Surrogate-model predictions

Within ML-predicted HSE06, a vanadium substitutional adjacent to an Au substitutional in diamond cubic elemental silicon (remark: shallow levels aren't counted) is found to have a (+1/0) thermodynamic transition level below the conduction band edge of 1.06 eV. Within ML-estimated HSE06, a Sr-for-Ga substitution adjacent to an As-for-Ga substitution in wurtzite gallium mononitride [P63mc] is found to have a binding energy of the complex for neutral defects (positive if bound) of 2.62 eV. Within estimated HSE06, the Co interstitial adjacent to a C-for-O substitution in wurtzite zinc monoxide [P63mc] is found to have a binding energy of the complex for (C_O–Co_i)⁺¹ formed from C_O⁰ + Co_i⁺¹ (positive if bound) of 1.27 eV. A Zn-for-Ti substitution adjacent to a C-for-O substitution in anatase titanium(IV) oxide was studied in ML-estimated HSE06, where its binding energy of the complex for (C_O–Zn_Ti)⁺⁴ formed from C_O⁺⁶ + Zn_Ti⁻² (positive if bound) equals 2.36 eV. Au_i migration in fluorite-type calcium difluoride [Fm-3m] (q = +2) was studied in ML-predicted r²SCAN, where its migration barrier equals 1.95 eV. A Mg-for-Al substitution adjacent to a Cd-for-Al substitution in sapphire (aluminium oxide) was studied in surrogate HSE06 (remark: shallow levels aren't counted), where its (+1/0) thermodynamic transition level above the valence band edge equals 0.38 eV. Within surrogate HSE06, Ag on La's site next to Re on La's site in hexagonal La2O3 [P-3m1] is found to have a binding energy of the complex for Fermi energy at mid-gap (positive if bound) of 0.81 eV. Within surrogate HSE06, a Sb-for-Al substitution adjacent to a Mg-for-Al substitution in wurtzite aluminium nitride (remark: shallow levels aren't counted) is found to have a (+1/−1) thermodynamic transition level above the valence band edge of 4.07 eV. The Na interstitial adjacent to the Co interstitial in bixbyite scandium(III) oxide was studied in estimated HSE06, where its binding energy of the complex for (Co_i–Na_i)⁺³ formed from Co_i⁺² + Na_i⁺¹ (positive if bound) equals -0.41 eV. Within estimated HSE06, a P-for-Si substitution adjacent to a Na-for-Si substitution in zircon-type hafnium(IV) silicate is found to have a binding energy of the complex for (Na_Si–P_Si)⁰ formed from Na_Si⁻¹ + P_Si⁺¹ (positive if bound) of 0.69 eV. Within surrogate HSE06, Ca on Sn's site next to La on Sn's site in rutile SnO2 [P42/mnm] is found to have a binding energy of the complex for (Ca_Sn–La_Sn)⁻³ formed from Ca_Sn⁻² + La_Sn⁻¹ (positive if bound) of -0.74 eV. Li on Hf's site next to Mg on Zr's site in HfZrO4 [Pc] (an ordered alloy) was studied in estimated HSE06 (remark: shallow levels aren't counted), where its (−2/−3) thermodynamic transition level above the valence band edge equals 1.69 eV.